# Approximate values from a learned model (not simulated directly)

Calculations on Sc8AsP3Te3 (space group R-3m) with ML-r2SCAN yield an unscreened Drude plasma frequency ħω_p of 2.5 eV.